crystalline Ta3AlC4/HfSiO4 interface, with 4.5 interfacial O atoms per nm²; ML-r²SCAN (remark: a learned potential made the glass; this method failed a lab check); effective work function (EWF): 4.2 eV
C4H6N2O7SMg [P-1]; ML-r2SCAN+rVV10; CBM effective mass: 10 m_0
bilayer Bi2S3; ML-r2SCAN+rVV10 (remark: this method failed a lab check); separation energy per unit area: 0.27 J m⁻²
LaBiO2Se [Amm2]; ML-r²SCAN; hole effective mass: 1.0 m_0